Estimated by a model fitted to DFT

formula  theory  remark  result
fluorite CaF2(111)/trigonal Tm2O2S(0001) junction  ML-estimated r²SCAN+rVV10  -  work of interfacial separation 1.53 J m-2
Cu3Au(111)/PdCoO2(01−12) stack  ML-estimated r²SCAN+rVV10  this method has passed no lab check, and failed one on pairs that react  work of separation (WoS) 1.95 J m-2
hexagonal NbB2(0001)/orthorhombic ZrTe5(021) junction  ML-estimated r²SCAN+rVV10  -  work of interfacial separation 2.36 J m-2
monoclinic Gd3BiO3(100)/cubic NaCl(100) junction  ML-estimated r²SCAN+rVV10  -  work of interfacial separation 0.41 J m-2
fcc Ac(111)/cubic ScAl3(100) junction  ML-estimated r²SCAN+rVV10  -  work of interfacial separation 2.13 J m-2
Fd-3m LiZn(100) on Fd-3m Ge(100)  ML-estimated r²SCAN+rVV10  this method failed a lab check: work of separation  work of interfacial separation 1.81 J m-2
CsCl-type NdCd(110)/marcasite-type NiSb2(010) junction  ML-estimated r²SCAN+rVV10  -  work of interfacial separation 2.22 J m-2
trigonal TiTe2(0001)/C15 YNi2(100) junction  ML-estimated r²SCAN+rVV10  -  work of interfacial separation 1.62 J m-2